Estimated by a model fitted to DFT

Calculations on a Bi(01-15) (R-3m)/BaZnOS(001) (Cmcm) stack with ML-r2SCAN+rVV10 (remark: this method failed a lab check: work of separation) yield a work of separation W_sep of 0.37 J/m². Calculations on a Ca4Al6O13(100) (I-43m)/ScAuSn(100) (F-43m) stack with ML-r2SCAN+rVV10 yield a work of separation W_sep of 1.19 J/m².